## Ba4NiTaO8 (P1), (010) surface plane, from the bulk band edges
ML-r2SCAN+U results
E_vac − E_VBM: 3.10 eV

## cubic Nb(110)/orthorhombic NiSi(001) junction
ML-r2SCAN+rVV10 results
remark: this method failed a lab check
ideal work of separation (W_sep): 4.13 J/m²

## Rb7Os3O6Cl12 (R3m)
ML-HSE results
estimated energy gap: 1.17 eV

## Pt2Sn3 deposited on N-terminated diamond(110)
ML-r²SCAN results
interfacial energy γ: 5.07 J/m²

## Ni(111) on a B-terminated rhenium diboride-structured ReB2(0001) substrate
ML-r2SCAN+rVV10 results
remark: this method failed a lab check
separation work: 3.79 J/m²

## Tm deposited on AlGaN2(0001)
ML-r2SCAN with HSE06 band edges results
remark: this method failed a lab check; 4f levels left out
n-type Schottky barrier height: 1.25 eV

## La2Cu2SnSi (P-6m2)
ML-r²SCAN results
incompressibility: 78 GPa

## a-Mg2Ta2O7–GaN interface
ML-r2SCAN with hybrid band edges results
remark: a learned potential made the glass; this method failed a lab check
ΔE_c (Mg2Ta2O7 relative to GaN): 1.67 eV